Q: What does ML-DFT-r2SCAN give for Al3B4O (space group P63/mmc)?
A: The shear modulus G is 135 GPa.

Q: What does ML-DFT-r2SCAN give for amorphous Si57Ti43 oxynitride with 16% N (remark: a learned potential made the glass)?
A: The E_form is -2.61 eV/atom.

Q: What does ML-r²SCAN+rVV10 give for the interface between Tl(0001) and CaTiO3(100) (orthorhombic perovskite type) (remark: this method failed a lab check)?
A: The work of separation is 0.52 J m-2.

Task: estimate the ML-r²SCAN with HSE06 band edges result for Zr on Sc's site in ScAuSn (space group F-43m) (in the growth that favours it most) (remark: further charges may be stable).
Answer: energy of defect formation with the Fermi level at the gap centre 0.14 eV

Q: What does ML-DFT-r2SCAN give for amorphous SiO2 covered by HfSb (remark: a learned potential made the glass; this method failed a lab check)?
A: The EWF is 4.27 eV.

Q: What does ML-r²SCAN with HSE06's shift give for melt-quenched amorphous indium-selenium (8 at.% In and 92 at.% Se) (remark: a learned potential made the glass; this method failed a lab check)?
A: The predicted Tauc band gap is 1.32 eV.

Task: estimate the ML-DFT-r2SCAN result for Hf3ZrZn3NiC6 (space group #12).
Answer: room-temperature resistivity 37.0 micro-ohm cm

Q: What does ML-r²SCAN+rVV10 with HSE06 band edges give for the interface between Rh(111) and SnO2-terminated BaSnO3(001) (cubic perovskite type)?
A: The electron Schottky barrier is 0.33 eV.

Q: What does ML-DFT-r2SCAN give for As in Ti at 750 K?
A: The GB segregation free energy is -0.46 eV.

Q: What does ML-r²SCAN+rVV10 give for tetragonal BaAu2O4(112) on a tetragonal MgF2(100) substrate (remark: this method failed a lab check)?
A: The work of separation is 1.03 J m-2.

Q: What does ML-DFT-r2SCAN give for Ruddlesden-Popper Ba3Zr2S7 (space group #139)?
A: The low-frequency dielectric constant is 54.3.

Task: estimate the ML-r²SCAN with HSE06's shift result for melt-quenched amorphous Zr12.1Hf10.6La6.7B6O64.5 (remark: a learned potential made the glass; this method failed a lab check).
Answer: predicted Tauc band gap 5.36 eV

Task: estimate the ML-DFT-HSE06 result for Na2Cu4S3 (space group #12).
Answer: ε∞ 6.82

Q: What does an ML model of a learned potential give for melt-quenched amorphous germanium-arsenic-tellurium-selenium (22 at.% Ge, 29 at.% As, 30 at.% Te and 19 at.% Se)?
A: The mass density (ρ) is 4.83 g/cc.

Q: What does ML-DFT-r2SCAN give for the (100) surface of Cu3Pd2Ga (space group I41/amd)?
A: The r²SCAN ΔE_ads(N) is 1.02 eV.

Q: What does ML-DFT-r2SCAN give for CrP2/ZnO(0001)?
A: The specific interfacial energy is 1.13 J m-2.

Task: estimate the ML-r²SCAN, quasi-harmonic to first order result for LaMg5Ag2 (space group #47).
Answer: mean linear thermal expansion coefficient at 300 K from r2SCAN 17.3 ppm/K

Q: What does an ML model of the study of a defect (r²SCAN, against HSE06's band edges) give for a Mg_{Nd} center in BaNd2Ir2H12Te (space group #164) (remark: further charges may be stable)?
A: The energy of formation of the defect with the Fermi energy at the gap centre, in the growth limit that favours it is 1.88 eV.

Q: What does ML-DFT-r2SCAN give for a (110) slab of AuCeS2 (space group #122)?
A: The IP is 4.38 eV.

Task: estimate the ML-DFT-HSE06 result for P on N's site in Zn2BPN4 (space group I-4) (remark: further charges may be stable).
Answer: (0/+) defect level above the top of the valence band 0.93 eV

Task: estimate the ML-DFT-r2SCAN result for a-SiO2/(Sm,Te)Ox/a-HfO2 (Sm:Te = 50:50 in the interlayer) (remark: a learned potential made the glass; this method failed a lab check; the HfO2 is largely crystalline).
Answer: Vth shift -0.532 V

Task: estimate the ML-DFT-r2SCAN result for a (201) slab of CaHg15Te8S8 (space group #5).
Answer: surface energy per unit area 0.19 J m-2

Task: estimate the ML-DFT-r2SCAN result for V2Fe21B6 (space group #225).
Answer: E_form -0.15 eV/atom

Q: What does ML-RPBE give for a (031) slab of HfIr2 (space group #71)?
A: The RPBE adsorption energy of O is -1.05 eV.

Q: What does ML-DFT-r2SCAN give for KSrNb5Ge3O9 (space group #146)?
A: The predicted bandgap is 0.09 eV.

Task: estimate the ML-r²SCAN+rVV10 result for melt-quenched amorphous Al19.8P6.8Si6.5Y2.9O64 (remark: a learned potential made the glass).
Answer: tensile modulus 97 GPa

Q: What does ML-DFT-r2SCAN give for Cu2Mg(AsO4)2 (space group #1) (remark: without LO-TO splitting)?
A: The highest optical phonon frequency at Γ is 873 1/cm.

Q: What does ML-DFT-r2SCAN give for Mn9FeCo3Pd3 (space group #42)?
A: The plasma energy is 2.50 eV.

Task: estimate the ML-DFT-r2SCAN result for Gd2Mo2O9 (space group P-1) (remark: without LO-TO splitting).
Answer: highest optical phonon frequency at Γ 920 1/cm

Q: What does ML-r²SCAN+rVV10 with HSE06 band edges give for VS2/ML PtTe2 (remark: this method failed a lab check)?
A: The electron Schottky barrier is 0.91 eV.

Task: estimate the ML-DFT-r2SCAN result for B in Ti at 550 K.
Answer: GB segregation free energy -0.40 eV

Task: estimate the ML-DFT-r2SCAN result for RuNi2 (space group #2).
Answer: E_form 0.10 eV/atom